Note: every value here is a machine-learned estimate of the named method's result; none was calculated or measured. Some random noise has been added.

Property: segregation energy (negative when the best interface site is more stable than a site inside the semiconductor); system: NbGe2 on Si(110) with a single Mn interstitial at the interface (remark: an idealized interface); estimated r2SCAN value: -2.26 eV.
Here the bulk-to-interface segregation energy for amorphous Sc0.9Hf0.1O1.55 on Si(001) with an extra Cl atom between lattice sites at the interface (remark: an idealized interface; a learned potential made the glass) is given by estimated r2SCAN as -6.6 eV.
The table lists the estimated r2SCAN segregation energy for the Ti interstitial sitting between the Ni2Ge film and the Ge(110) surface (remark: an idealized interface) as about -2.73 eV.
The interfacial dopant segregation energy for an interstitial Nb atom at the interface of Nb3Ge on Si(001) (remark: an idealized interface), according to estimated r2SCAN, is -2.3 eV.
If estimated r2SCAN is used for the Nb interstitial at the interface of Y5Ge3 (Mn5Si3 type) on Si(111) (remark: an idealized interface), the resulting interface segregation energy (lowest-energy interface site minus semiconductor bulk site) is -1.6 eV.
Note that the estimated r2SCAN segregation energy per dopant atom for In on the Si sublattice located at the Si(110)/HfZn2 (relaxed from COD 7221109) boundary (remark: an idealized interface) is -1.29 eV.
If you need the segregation energy per atom (most stable interface position minus a position inside the semiconductor) for Bi on the Ge sublattice at the WC/Ge(111) interface (remark: an idealized interface), estimated r2SCAN gives about -0.5 eV.
For reference, the estimated r2SCAN energy of segregation (dopant at the optimal interface site minus dopant in the semiconductor) for interstitial Hf at the Si(110) face beneath a layer of TiB (relaxed from COD 9008946) (remark: an idealized interface) is about -2.3 eV.
Based on estimated r2SCAN, the energy of segregation (dopant at the optimal interface site minus dopant in the semiconductor) for interstitial Hf located at the SiGe(001)/Ti boundary (remark: an idealized interface) is estimated at -4.2 eV.
For reference, the estimated r2SCAN segregation energy per atom (most stable interface position minus a position inside the semiconductor) for an interstitial Ni atom located at the SiGe(001)/Sr5Si3 boundary (remark: an idealized interface) is -1.1 eV.
The entry for one Ti atom in an interstitial position at the junction of Mo3Si and Ge(110) (remark: an idealized interface) records the estimated r2SCAN segregation energy (final minus initial energy as the dopant leaves the semiconductor interior for the best interface site) as about -2.8 eV.
The predicted dopant segregation energy for Ir2Si on SiGe(001) with the Ta interstitial at the interface (remark: an idealized interface), using estimated r2SCAN, is about -3.2 eV.
Modelling Ru at an interstitial site at the interface of NiAs2 (relaxed from COD 9012572) on Ge(001) (remark: an idealized interface) with estimated r2SCAN, one finds that the bulk-to-interface segregation energy is -2.4 eV.
Estimated r2SCAN | an interstitial Nb atom located at the SiGe(001)/YSn3 boundary (remark: an idealized interface) | segregation energy (dopant energy at the best interface site minus that inside the semiconductor) | -1.55 eV
